Calculated results with some random noise added

Formula  Symmetry  Case  Method  Remark  Result
α-Al2O3  -  Zr atom occupying an Al site beside Ca replacing an Al atom  approximate HSE06  -  ε(0/-1) measured down from the conduction band edge 1.73 eV
β-Ga2O3  C2/m  nearest-neighbour configuration of one C atom in place of a host O atom and one Ga atom in an interstitial position  approximate HSE06  C_O–Ga_i(+6) may not be converged  distance of the +6/+3 level below the conduction band 3 eV